Machine-learning estimates, not calculations

| compound | system | functional | result |
|---|---|---|---|
| zinc-blende GaAs | interstitial Nb atom carrying total charge +2 | ML-r2SCAN | migration barrier 1.85 eV |
| SiC | Sn_Si–V_Si complex in charge state +2, 3C | surrogate r2SCAN | rate-limiting migration barrier 5.99 eV |
| zinc-blende BAs | S on As's site next to Si on B's site | ML-predicted HSE06 | complex binding energy, S_As(-1) + Si_B(+1) → S_As–Si_B(0) 1.19 eV |
| rutile SnO2 | C-on-O substitution as a nearest neighbour of an empty O lattice site | estimated HSE06 | binding energy of the pair in charge state +2 1.21 eV |